Surrogate-model predictions

compound & method & remark & result \\
\hline
I4/mmm WSi2(001) on P42/mnm ZnF2(100) & ML-r2SCAN+rVV10 & this method failed a lab check: work of separation & ideal work of separation (W$_{sep}$) 1.73 J/m² \\
tetragonal AgLaOS (001)/cubic CdTe (100) interface & ML-r2SCAN+rVV10 & - & ideal work of separation (W$_{sep}$) 0.97 J/m² \\
cubic Ba$_3$SnO (100)/rhombohedral Sb (0001) interface & ML-r2SCAN+rVV10 & - & ideal work of separation (W$_{sep}$) 1.13 J/m² \\
α-Co$_2$Si (100)/tetragonal TeO$_2$ (110) interface & ML-r2SCAN+rVV10 & this method failed a lab check: work of separation & ideal work of separation (W$_{sep}$) 1.94 J/m² \\
P6/mmm LaGa2(10-11) on P63/mmc Zr3Al3C5(0001) & ML-r2SCAN+rVV10 & - & ideal work of separation (W$_{sep}$) 2.13 J/m² \\
hexagonal Ta$_2$GaC (0001)/emplectite BiCuS$_2$ (001) interface & ML-r2SCAN+rVV10 & this method failed a lab check: work of separation & ideal work of separation (W$_{sep}$) 3.1 J/m² \\
hexagonal PtSn (10-10)/cubic PrH$_2$ (111) interface & ML-r2SCAN+rVV10 & - & ideal work of separation (W$_{sep}$) 1.45 J/m² \\
B32 LiGa (111)/Cu3Au-type VIr$_3$ (110) interface & ML-r2SCAN+rVV10 & - & ideal work of separation (W$_{sep}$) 3.7 J/m² \\
CuAu-type NbIr (101)/MgCu2-type ScNi$_2$ (111) interface & ML-r2SCAN+rVV10 & - & ideal work of separation (W$_{sep}$) 4.61 J/m² \\
MgCu2-type ScNi$_2$ (110)/cubic HfRu (110) interface & ML-r2SCAN+rVV10 & - & ideal work of separation (W$_{sep}$) 4.09 J/m² \\
trigonal Ta$_2$C (10-10)/orthorhombic ZnSiN$_2$ (010) interface & ML-r2SCAN+rVV10 & this method failed a lab check: work of separation & ideal work of separation (W$_{sep}$) 3.51 J/m² \\
L12 ThRh$_3$ (100)/Mn5Si3-type Y$_5$Si$_3$ (10-10) interface & ML-r2SCAN+rVV10 & - & ideal work of separation (W$_{sep}$) 4.88 J/m² \\
cubic SrF$_2$ (110)/half-Heusler ThNiSn (110) interface & ML-r2SCAN+rVV10 & - & ideal work of separation (W$_{sep}$) 0.79 J/m² \\
Pd (111)–Y$_2$Si$_2$O$_7$ (110) interface & ML-r2SCAN+rVV10 & this method failed a lab check: a work of adhesion's change between two substrates & separation work 1.1 J/m² \\
P6422 TaSi2(10-10) on I4/mmm MoSi2(001) & ML-r2SCAN+rVV10 & - & ideal work of separation (W$_{sep}$) 3.24 J/m² \\
cubic TiN (100)/face-centered cubic Pb (111) interface & ML-r2SCAN+rVV10 & - & ideal work of separation (W$_{sep}$) 0.83 J/m² \\
Fm-3m Pt(110) on R-3m Ge4As2Te7(0001) & ML-r2SCAN+rVV10 & this method failed a lab check: work of separation & ideal work of separation (W$_{sep}$) 2.17 J/m² \\
MgCu2-type HfMo$_2$ (110)/tetragonal MoO$_2$ (100) interface & ML-r2SCAN+rVV10 & - & ideal work of separation (W$_{sep}$) 3.64 J/m² \\
Ca(001) on Ta-ended TaN(0001) (ε-TaN structure) & ML-r2SCAN+rVV10 & this method has passed no lab check, and failed one on pairs that react & separation work 2.88 J/m² \\
R-3m PtCoO2(0001) on P6/mmm ThNi2(10-11) & ML-r2SCAN+rVV10 & - & ideal work of separation (W$_{sep}$) 5.37 J/m² \\
orthorhombic ZrGe$_2$ (001)/cubic TiC (100) interface & ML-r2SCAN+rVV10 & - & ideal work of separation (W$_{sep}$) 2.21 J/m² \\
Rh (111)–WC-ended W$_2$C (110) interface & ML-r2SCAN+rVV10 & this method has passed no lab check, and failed one on pairs that react & separation work 4.78 J/m² \\
Ir(111) on Nb2C(01−12) (anti-CdI2 structure) & ML-r2SCAN+rVV10 & this method has passed no lab check, and failed one on pairs that react & separation work 4.5 J/m² \\
cubic KZnF$_3$ (110)/double perovskite Ca$_3$WO$_6$ (010) interface & ML-r2SCAN+rVV10 & - & ideal work of separation (W$_{sep}$) 1.87 J/m² \\
hexagonal Zr (0001)/TiSi$_2$ (010) [Fddd] interface & ML-r2SCAN+rVV10 & - & ideal work of separation (W$_{sep}$) 3.55 J/m² \\
P6/mmm ZrB2(11-20) on Fm-3m Au(111) & ML-r2SCAN+rVV10 & - & ideal work of separation (W$_{sep}$) 3.04 J/m² \\
Pnma Pt2Ge3(100) on P42/mnm SnO2(100) & ML-r2SCAN+rVV10 & this method failed a lab check: work of separation & ideal work of separation (W$_{sep}$) 1.36 J/m² \\
Cmce Ga(111) on Ccce AuSn4(001) & ML-r2SCAN+rVV10 & - & ideal work of separation (W$_{sep}$) 1.2 J/m² \\
hexagonal NiSb (10-11)/rhombohedral Sb$_2$TeSe$_2$ (0001) interface & ML-r2SCAN+rVV10 & this method failed a lab check: work of separation & ideal work of separation (W$_{sep}$) 0.94 J/m² \\
body-centered cubic K (100)/body-centered cubic Ta (110) interface & ML-r2SCAN+rVV10 & - & ideal work of separation (W$_{sep}$) 0.91 J/m² \\
rhombohedral HgIn (01-12)/tetragonal MoSi$_2$ (001) interface & ML-r2SCAN+rVV10 & - & ideal work of separation (W$_{sep}$) 1.45 J/m² \\
fcc Cu (111)/orthorhombic Pb$_3$O$_4$ (110) interface & ML-r2SCAN+rVV10 & this method failed a lab check: work of separation & ideal work of separation (W$_{sep}$) 1.12 J/m² \\